Within ML-r2SCAN with HSE06's shift, melt-quenched amorphous Si0.58Ca0.42O0.417N0.775 (remark: a learned potential made the glass; this method failed a lab check) is found to have a predicted Tauc band gap of 4.50 eV.

the FeIrCuZn(100) surface (I-4m2) was studied in ML-PBEsol, where its work function φ equals 4.67 eV.

Cd3TeO2(BO3)2 (C2/m) was studied in ML-r2SCAN, where its average electron effective mass equals 1.22 mₑ.

Within ML-DD-RSH-CAM, the Re interstitial in Zn2WO4 (C2/c) (remark: further charges may be stable) is found to have a (+1/0) CTL above the VBM of 1.09 eV.

Within ML-r2SCAN, CaAsOF5 (P1) (at 300 K) is found to have an isotope-pure lattice thermal conductivity (LTC) of 1.15 W/m-K.

Within ML-r2SCAN, lead tetroxide (P-42_1c) is found to have an average electron effective mass of 0.62 mₑ.

a crystalline Ta3HfC4 gate electrode on Al2O3 was studied in ML-r2SCAN (remark: a learned potential made the glass), where its unrelaxed work of adhesion equals 1.44 J m⁻².

NiAgTe2Au2 (I4/mmm) was studied in ML-r2SCAN, where its bulk modulus K equals 80 GPa.

Within ML-r2SCAN with HSE06 band edges, Sm on the Sr site in SrSc2(SeO3)4 (P-1) (defect formation energy minimized over growth conditions) (remark: further charges may be stable) is found to have a formation energy ΔEf with the Fermi level at the center of the bandgap of 1.30 eV.

Rh2Mg8Fe (C2/m) was studied in ML-r2SCAN, where its bulk modulus K equals 65 GPa.

Within ML-r2SCAN with HSE06 band edges, Co on the Ga site in orthorhombic AGS (remark: further charges may be stable) is found to have a (0/-1) CTL above the VBM of 0.87 eV.

the TaAl2Ge(100) surface (Cmcm) was studied in ML-r2SCAN, where its surface energy σ equals 1.30 J m⁻².

F on O's site in GaPO4 (P3121) (in the growth that favours it most) was studied in ML-r2SCAN with HSE06 band edges (remark: further charges may be stable), where its formation energy ΔEf with the Fermi level at the center of the bandgap equals 0.70 eV.

a crystalline TcW gate electrode on HfO2, with 4.5 interfacial O atoms per nm² was studied in ML-r2SCAN (remark: a learned potential made the glass), where its unrelaxed work of adhesion equals 2.95 J m⁻².

V_Ba migration in barium metasilicate (P-1) (ion charge: 1, path: the easiest) was studied in ML-r2SCAN on a learned potential's paths, where its migration energy ΔEm equals 1.16 eV.

GaN with a Nb0.8Lu0.2O2.3 overlayer was studied in ML-r2SCAN with hybrid band edges (remark: a learned potential made the glass; this method failed a lab check), where its CBO (Nb0.8Lu0.2O2.3 − GaN) equals 0.89 eV.

Within ML-r2SCAN, a dilute Si solute in magnesium metal (P6_3/mmc) is found to have an impurity solution energy relative to its pure element of 0.08 eV.

Within ML-HSE06, Ra6V4As2O21 (P2_1) is found to have a predicted energy gap of 4.87 eV.

Ag on the Mg site in Mg2NF (I4_1/amd) (defect formation energy minimized over growth conditions) was studied in ML-r2SCAN with HSE06 band edges (remark: further charges may be stable), where its formation energy ΔEf with the Fermi level at the center of the bandgap equals 3.08 eV.

Within ML-r2SCAN, Na3IrH6 (Pnma) (remark: without LO-TO splitting) is found to have an ω_max(Γ) of 2149 cm-1.

A dilute P solute in elemental tin (I4_1/amd) was studied in ML-r2SCAN, where its impurity solution energy relative to its pure element equals 0.60 eV.

A neutral O-site vacancy in ordered PbZr0.75Ti0.25O3 (I4mm) (O-rich) was studied in ML-HSE06, where its E_form equals 5.03 eV.

Within ML-r2SCAN, Tc3Y on amorphous ZrO2 (remark: a learned potential made the glass) is found to have an unrelaxed work of adhesion of 3.63 J m⁻².

Within ML-r2SCAN, a stack with a mixed oxide of carbon (75%) and cerium (25%) between amorphous SiO2 and amorphous HfO2 (remark: a learned potential made the glass; this method failed a lab check; the HfO2 is largely crystalline) is found to have a Vt shift of -0.655 V.

Within ML-r2SCAN with HSE06 band edges, Sr on the Ag site in Ag3NWO3 (R3c) (remark: further charges may be stable) is found to have a (+1/0) CTL above the VBM of 2.24 eV.

melt-quenched amorphous 30.8B2O3·49.6SiO2·19.5Y2O3 was studied in ML-r2SCAN+rVV10 (remark: a learned potential made the glass), where its density ρ equals 3.11 g/cm³.

Within ML-r2SCAN+rVV10, the Cr(110)/O-ended PtCoO2(0001) (delafossite type) interface (remark: this method failed a lab check) is found to have an ideal work of separation of 4.38 J m⁻².

Within ML-r2SCAN+rVV10, melt-quenched amorphous 96SiO2·4TiO2 (remark: a learned potential made the glass) is found to have a formation energy relative to the pure elements of -2.99 eV/atom.

Within ML-r2SCAN, a neutral Ga-site vacancy in GaVSi22O48 (C2) (Ga-rich) is found to have an E_form of 9.99 eV.

Within ML-r2SCAN+rVV10, tetragonal Mo2B(211) on anti-Ruddlesden–Popper Ca4Bi2O(001) (remark: this method failed a lab check) is found to have an ideal work of separation of 1.62 J m⁻².

Within ML-r2SCAN+rVV10, melt-quenched amorphous 81.7GeO2·14.2In2O3·4.1Bi2O3 (remark: a learned potential made the glass) is found to have a formation energy relative to the pure elements of -1.71 eV/atom.

the Nb2SeS2(10-14) surface (P-3m1) was studied in ML-r2SCAN+rVV10, where its work function φ equals 4.97 eV.